Properties predicted by machine learning for possibly hypothetical materials (not calculations).

orthorhombic Zr6Co2In (No. 71) by ML-r2SCAN -> elastic constant (C66) 45.4 GPa
orthorhombic germanium disulfide (No. 43) by ML-r2SCAN+rVV10 -> elastic constant (C66) 15.6 GPa
orthorhombic Ca2Y4Al12Ir3Pt3 (No. 38) by ML-r2SCAN -> elastic constant (C66) 77.5 GPa
tetragonal Sc5Mn2NbCo2Pt16 (No. 123) by ML-r2SCAN -> elastic constant (C66) 106.6 GPa
tetragonal La2Cu5OF14 (No. 88) by ML-r2SCAN+U+rVV10 -> elastic constant (C66) 24.6 GPa
Sb3As (Pmmn) by ML-r2SCAN -> elastic constant (C66) 23.6 GPa
monoclinic Sr2ZnPoO6 (No. 12) by ML-r2SCAN -> elastic constant (C66) 18.7 GPa
tetragonal La4Ni6Ge8Pt (No. 84) by ML-r2SCAN -> elastic constant (C66) 49.2 GPa
monoclinic Y8Tm3Fe6Co6Ge4 (No. 6) by ML-r2SCAN -> elastic constant (C66) 49.2 GPa
tetragonal SmPd2Sn2 (No. 139) by ML-r2SCAN -> elastic constant (C66) 23.0 GPa
triclinic Fr2MnO2 (No. 2) by ML-r2SCAN+rVV10 -> elastic constant (C66) 11.5 GPa
GaPd7Cd2 (I4/mmm) by ML-r2SCAN -> elastic constant (C66) 52.7 GPa
monoclinic Ba6MgRu2O12 (No. 12) by ML-r2SCAN -> elastic constant (C66) 53.4 GPa
SrIrZnGa2 (P4/mmm) by ML-r2SCAN -> elastic constant (C66) 17.3 GPa
orthorhombic PtMoAl2 (No. 63) by ML-r2SCAN -> elastic constant (C66) 93.6 GPa
tetragonal SrLa16In2NiIr7 (No. 115) by ML-r2SCAN -> elastic constant (C66) 17.2 GPa
monoclinic Ca2Mg2Ti4MnIn11Ni4 (No. 6) by ML-r2SCAN -> elastic constant (C66) 44.7 GPa
monoclinic BiAuTe2 (No. 8) by ML-r2SCAN+rVV10 -> elastic constant (C66) 14.7 GPa
mullite-type PrMn2O5 by ML-r2SCAN+U -> elastic constant (C66) 76.2 GPa
tetragonal Nd2InGe2 (No. 127) by ML-r2SCAN -> elastic constant (C66) 44.6 GPa
NiPdZn (P21/m) by ML-r2SCAN -> elastic constant (C66) 75.8 GPa
triclinic TiFeSi24O40 (No. 1) by ML-r2SCAN+U and HSE06 -> elastic constant (C66) 28.4 GPa
monoclinic Ba4SCu (No. 10) by ML-r2SCAN+rVV10 -> elastic constant (C66) 5.0 GPa
Ti4Mn3Rh (Pmmm) by ML-r2SCAN -> elastic constant (C66) 66.2 GPa
tetragonal Ti4Fe3AgPd2F2 (No. 123) by ML-r2SCAN -> elastic constant (C66) 62.1 GPa
tetragonal UPtAl5 (No. 123) by ML-r2SCAN -> elastic constant (C66) 63.4 GPa
tetragonal As4ScSe4 (No. 139) by ML-r2SCAN -> elastic constant (C66) 29.2 GPa
monoclinic Sr8Ho4In3BiO24 (No. 9) by ML-r2SCAN -> elastic constant (C66) 59.0 GPa
Rb3K2PuO6 (P-42m) by ML-r2SCAN+U -> elastic constant (C66) 21.8 GPa
monoclinic La2Ir2Ga3 (No. 12) by ML-r2SCAN -> elastic constant (C66) 26.7 GPa
monoclinic Ba3Ga3As5 (No. 15) by ML-r2SCAN -> elastic constant (C66) 23.4 GPa
Sc14Mn28Al3Co21Pt5 (P21/c) by ML-r2SCAN -> elastic constant (C66) 68.8 GPa